ML estimates for known or invented materials:

[ML-DFT (r2SCAN)] amorphous Si0.92Pb0.08Ox (remark: a learned potential made the glass): total dielectric constant (electronic + ionic) = 4.6
[ML-DFT (r2SCAN)] Ge3 La2 Ni4 Pt1 in P-4m2, #115: intraband plasma frequency = 3.9 eV
[ML-r2SCAN with HSE06's shift] amorphous Zr0.5Ge0.35Nb0.15O2.08 (remark: a learned potential made the glass; this method failed a lab check): predicted optical gap E_opt from Tauc extrapolation = 4.7 eV
[ML-r2SCAN+rVV10] amorphous La0.35Zr0.31Ti0.28Ba0.06O1.76 (remark: a learned potential made the glass): elastic modulus = 97 GPa